These calculated values have been blurred a little, so none is exact.

The approximate r²SCAN+rVV10 value of the work of separation for a film of TaS2(0001) [P63/mmc] on Pd2Si(0001) [P-62m] is about 1.50 J/m².
System: the Si–Si complex (Si_Zr–Si_Zr) in monoclinic ZrO2 (remark: some electrons of Si_Zr–Si_Zr(-2) may be the host's own); functional: approximate HSE06; metastable transition level above valence band (-1/-2): 4.52 eV.
What does approximate HSE06 give for the segregation energy (from the interior of Ge) of In in place of Ge or Si at the interface of Si0.5Ge0.5 on Ge(001) (1.55×10¹⁴ per cm²) (remark: the alloy is an ordered stand-in)? -0.06 eV.
The value we adopt for the approximate r2SCAN energy relative to the main interface site (in place of Ge, in the seventh atomic layer of Ge) of Se in place of Ge at the interface of GaAs on Ge(001) (1.55×10¹⁴ per cm²) is 0.38 eV.
